Machine-learning estimates, not calculations

With ML-estimated r2SCAN+rVV10, we obtain for CuPd(110) on MoN-ended MoN(11−20) (δ-MoN structure) (remark: this method has passed no lab check, and failed one on pairs that react) a reversible work per unit area to separate the interface into two free surfaces of 3.2 J m⁻².
Calculations on a film of B2 PrMg(110) on orthorhombic ScAlN2(110) [wurtzite (10-10)] with ML-estimated r2SCAN+rVV10 (remark: this method failed a lab check: work of separation) yield a work per unit area to separate the interface into two free surfaces of 1.8 J m⁻².
With ML-estimated r2SCAN+rVV10, we obtain for Pm-3m YbHg(110) on Fm-3m Rb2O(100) (remark: this method failed a lab check: work of separation) a work per unit area to separate the interface into two free surfaces of 0.4 J m⁻².
With ML-estimated r2SCAN+rVV10, we obtain for a film of trigonal TiTe2(0001) on orthorhombic Sb2S3(100) (remark: this method failed a lab check: work of separation) a work per unit area to separate the interface into two free surfaces of 0.2 J m⁻².